YF₃(101) on top of NaLaS₂(0001) (R3̄m) | ML-r2SCAN+rVV10 with HSE06 band edges | valence offset (film less substrate): -5.27 eV
MgO₂H₂(0001) on top of Cs₂ZrCl₆(110), fit 2 | ML-r2SCAN+rVV10 with HSE06 band edges | valence offset (film less substrate): 2.25 eV
AlCsGeSn₄ [No. 119] | ML-DFT-r2SCAN | plasma frequency: 1.64 eV
amorphous Si55Sc21Al19Y5 oxide | ML-DFT-HSE06 (remark: a learned potential made the glass) | estimated gap with tail states: 5.67 eV
CsF₅Ge₂ [No. 74] | ML-DFT-r2SCAN | estimated band gap: 4.17 eV
C₃Hf₆N₂O [No. 12] | ML-DFT-HSE06 | estimated band gap: 0.00 eV
Sr2BN2F [Pnma], B vacancy | ML-DFT-HSE06 (remark: further charges may be stable) | transition level above valence band (+1/0): 2.53 eV
amorphous Si95O5 at 2.376 g/cm³ | ML-DFT-r2SCAN (remark: a learned potential made the glass) | static dielectric constant: 16.4
FeK₂Se₂ [No. 72], (011) facet | ML-r2SCAN+rVV10 | ionization energy: 2.71 eV
amorphous SrO–SiO₂ (56 mol% SrO, 44 mol% SiO₂) | an ML model of a learned potential | density: 3.72 g/cm³
CoSi₂(110)/monolayer PdS₂ junction | ML-r2SCAN+rVV10 | unrelaxed work of separation: 1.70 J/m²
P42/mnm TaO2(100) on I-42m NiSi3P4(102) | ML-r2SCAN+rVV10 with HSE06 band edges (remark: this method failed a lab check) | electron barrier: 0.57 eV